{"formula": "Ac₂Se₃", "sg": "C2/m", "case": "Ac-site Mg", "xc": "ML-r2SCAN, against HSE06's band edges", "deepest defect level measured from the nearest band edge [eV]": 0.59}
{"formula": "LuPaO₄", "sg": "I4₁/amd", "case": "O-site N", "xc": "ML-r2SCAN, against HSE06's band edges", "deepest defect level measured from the nearest band edge [eV]": 1.78}
{"formula": "Tl₂Ga₂Te₂Se₃S₂", "sg": "C2", "case": "Ga-site Ag", "xc": "ML-r2SCAN, against HSE06's band edges", "deepest defect level measured from the nearest band edge [eV]": 0.64}
{"formula": "BeZnTe₂", "sg": "P4̄m2", "case": "Te-site In", "xc": "ML-r2SCAN+rVV10, against HSE06's band edges", "deepest defect level measured from the nearest band edge [eV]": 1.07}
{"formula": "Ta₂O₅", "sg": "Pnma", "case": "Ta-site Ru", "xc": "ML-r2SCAN, against HSE06's band edges", "deepest defect level measured from the nearest band edge [eV]": 2.01}
{"formula": "Cu₃GaO₃", "sg": "P1̄", "case": "interstitial Cl atom", "xc": "ML-r2SCAN, against HSE06's band edges", "deepest defect level measured from the nearest band edge [eV]": 0.490}
{"formula": "Ca₃Zn₂O₅", "sg": "Cmc2₁", "case": "interstitial H atom", "xc": "ML-r2SCAN, against HSE06's band edges", "deepest defect level measured from the nearest band edge [eV]": 0.57}
{"formula": "Mg₂SiO₄", "sg": "Pnma", "case": "Mg-site Ag", "xc": "ML-r2SCAN, against HSE06's band edges", "deepest defect level measured from the nearest band edge [eV]": 2.95}
{"formula": "Sr₂HfO₄", "sg": "P4₂/ncm", "case": "Hf-site Sc", "xc": "ML-r2SCAN, against HSE06's band edges", "deepest defect level measured from the nearest band edge [eV]": 1.18}
{"formula": "Cs₂NpO₂S₂", "sg": "C2/m", "case": "Np-site Co", "xc": "ML-r2SCAN, against HSE06's band edges", "deepest defect level measured from the nearest band edge [eV]": 1.00}
{"formula": "GeNb₂O₆", "sg": "C2/c", "case": "Nb-site Hf", "xc": "ML-r2SCAN, against HSE06's band edges", "deepest defect level measured from the nearest band edge [eV]": 0.78}
{"formula": "MgZnSe₂", "sg": "Pmn2₁", "case": "Zn-site Cu", "xc": "ML-r2SCAN+rVV10, against HSE06's band edges", "deepest defect level measured from the nearest band edge [eV]": 1.31}
{"formula": "Al2CS", "sg": "P-3m1", "case": "Sn on C's site", "xc": "ML-r2SCAN+rVV10, against HSE06's band edges", "deepest defect level measured from the nearest band edge [eV]": 0.82}
{"formula": "ZrTa₂O₇", "sg": "P1", "case": "interstitial H atom", "xc": "ML-r2SCAN, against HSE06's band edges", "deepest defect level measured from the nearest band edge [eV]": 0.486}
{"formula": "Zn₈O₇Te", "sg": "F4̄3m", "case": "O-site P", "xc": "ML-r2SCAN, against HSE06's band edges", "deepest defect level measured from the nearest band edge [eV]": 0.72}
{"formula": "YWN₃", "sg": "C2/c", "case": "W-site Zr", "xc": "ML-r2SCAN, against HSE06's band edges", "deepest defect level measured from the nearest band edge [eV]": 1.42}
{"formula": "Cd₄TeSe₃", "sg": "Pmm2", "case": "Te-site C", "xc": "ML-r2SCAN+rVV10, against HSE06's band edges", "deepest defect level measured from the nearest band edge [eV]": 0.442}
{"formula": "AgMg₂GaTe₄", "sg": "I4̄2m", "case": "interstitial S atom", "xc": "ML-r2SCAN+rVV10, against HSE06's band edges", "deepest defect level measured from the nearest band edge [eV]": 0.63}
{"formula": "CdZn₄S₅", "sg": "I4̄", "case": "S-site C", "xc": "ML-r2SCAN+rVV10, against HSE06's band edges", "deepest defect level measured from the nearest band edge [eV]": 1.24}
{"formula": "SrBi2Ta2O9", "sg": "Cmc21", "case": "Ge on Bi's site", "xc": "ML-r2SCAN, against HSE06's band edges", "deepest defect level measured from the nearest band edge [eV]": 1.40}
{"formula": "Si₂BAs", "sg": "I4̄2d", "case": "interstitial Au atom", "xc": "ML-r2SCAN, against HSE06's band edges", "deepest defect level measured from the nearest band edge [eV]": 0.156}
{"formula": "ZnGaAlO₄", "sg": "Imma", "case": "Ga-site Si", "xc": "ML-r2SCAN, against HSE06's band edges", "deepest defect level measured from the nearest band edge [eV]": 0.464}
{"formula": "GaNb₃O₉", "sg": "Pmc2₁", "case": "interstitial Cu atom", "xc": "ML-r2SCAN, against HSE06's band edges", "deepest defect level measured from the nearest band edge [eV]": 1.49}
{"formula": "MgZrO₃", "sg": "R3c", "case": "interstitial F atom", "xc": "ML-r2SCAN, against HSE06's band edges", "deepest defect level measured from the nearest band edge [eV]": 2.10}